Learned estimates of DFT results for real and hypothetical materials (not first-principles results)

- Mo(110) on top of BaO-terminated BaZrO₃(001): ML-r2SCAN+rVV10 (remark: this method failed a lab check) work of separation 0.9 J/m²
- Sc(0001) on top of baddeleyite-structured ZrO₂(1̄11): ML-r2SCAN+rVV10 (remark: this method failed a lab check) work of separation 2.4 J/m²
- Bi(0001) on top of Sb₂O₃(100): ML-r2SCAN+rVV10 (remark: this method failed a lab check) work of separation 0.2 J/m²
- Ag(001) on top of ReB₂(101̄0): ML-r2SCAN+rVV10 (remark: this method failed a lab check) work of separation 2.7 J/m²
- Zn(0001) on top of B₂O₃(011̄1): ML-r2SCAN+rVV10 (remark: this method failed a lab check) work of separation 0.3 J/m²
- W(110) on top of Nb₂C(011̄2): ML-r2SCAN+rVV10 (remark: this method failed a lab check) work of separation 4.3 J/m²
- Al₃Sc(111) on top of SnO2-terminated BaSnO₃(001): ML-r2SCAN+rVV10 (remark: this method failed a lab check) work of separation 2.1 J/m²
- Pb(111) on top of Ti-terminated Ti₂SnC(0001): ML-r2SCAN+rVV10 (remark: this method failed a lab check) work of separation 2.8 J/m²
- Cu3Au(111) on Ti-ended Ti3AlC2(0001) (312 MAX structure): ML-r2SCAN+rVV10 (remark: this method failed a lab check) work of separation 4.1 J/m²
- Ru(0001) on top of W₂C(111): ML-r2SCAN+rVV10 (remark: this method failed a lab check) work of separation 4.4 J/m²
- K(110) on top of B-terminated ZrB₂(0001): ML-r2SCAN+rVV10 (remark: this method failed a lab check) work of separation 2.0 J/m²
- Tl(0001) on top of TiC(001): ML-r2SCAN+rVV10 (remark: this method failed a lab check) work of separation 1.1 J/m²
- Co(0001) on top of IrSi(011): ML-r2SCAN+rVV10 (remark: this method failed a lab check) work of separation 3.7 J/m²
- Nb(110) on top of TiSi(110): ML-r2SCAN+rVV10 (remark: this method failed a lab check) work of separation 3.6 J/m²
- Cu(001) on top of MoB₂(101̄4): ML-r2SCAN+rVV10 (remark: this method failed a lab check) work of separation 3.3 J/m²
- Pt(001) on top of ScB₂(101̄1): ML-r2SCAN+rVV10 (remark: this method failed a lab check) work of separation 4.8 J/m²